Calculated results with some random noise added

| compound | symmetry | system | method | result |
|---|---|---|---|---|
| HfZrO4 | Pc | C on O's site next to interstitial H, an ordered alloy | approximate HSE06 | (+3/+5) transition level above the valence band 1.96 eV |
| 4H-SiC | P63mc | C on Si's site next to Si on C's site | approximate HSE06 | (0/+1) donor level above the valence band 0.44 eV |